Rough figures, taken from calculations and perturbed at random

When a pair made of Ge on the Y site and an O-site vacancy in cubic Y₂O₃ is calculated with approximate HSE06 hybrid DFT, the binding energy E_b for Ge(Y)• + V(O)× ⇌ (Ge(Y)-V(O))• (energy released on pairing) is 2.62 eV.
We ran approximate HSE06 hybrid DFT on Sc on Ga's site next to interstitial N in wurtzite GaN (P63mc) and found that its (+2/+1) CTL above the VBM is 0.8 eV.
We ran approximate r2SCAN meta-GGA on diffusion of C-site B via C vacancies in 3C-SiC (1+ charge state) and found that its three-dimensional migration energy is 6.14 eV.
When interstitial F in monoclinic HfO2 (P21/c) is calculated with approximate HSE06 hybrid DFT (remark: the host may rearrange around F_i(0); F_i can rearrange into a lower defect), the (0/-1) CTL below the CBM is 4.42 eV.
We ran approximate HSE06 hybrid DFT on a pair made of Cl on the O site and Ge on the Al site in alpha-Al₂O₃ (R3̄c) and found that its (-1/-2) CTL above the VBM is 7.17 eV.
We ran approximate HSE06 hybrid DFT on a pair made of Si on the Al site and a N-site vacancy in wurtzite AlN and found that its binding energy E_b for Si(Al)• + V(N)• ⇌ (Si(Al)-V(N))•• (energy released on pairing) is -0.93 eV.
When S on Si's site next to a vacancy of Si in diamond cubic Si (Fd-3m) is calculated with approximate HSE06 hybrid DFT, the binding energy E_b for S(Si)• + V(Si)× ⇌ (S(Si)-V(Si))• (energy released on pairing) is 2.65 eV.
We ran approximate HSE06 hybrid DFT on a pair made of Hf on the In site and Mg on the Zn site in monoclinic InGaZnO₄ (P2/m) (alloy in an ordered configuration) and found that its binding energy E_b for Fermi energy at the valence band edge (energy released on pairing) is 0.1 eV.
When a pair made of Al on the Ga site and S on the O site in monoclinic Ga₂O₃ is calculated with approximate HSE06 hybrid DFT, the binding energy E_b for Fermi energy at mid-gap (energy released on pairing) is 0.04 eV.